Surrogate-model predictions

## film of Cs2S(100) on BeAl2O4(101)
ML-predicted r²SCAN+rVV10 results
ideal work of separation (W_sep): 1.09 J/m²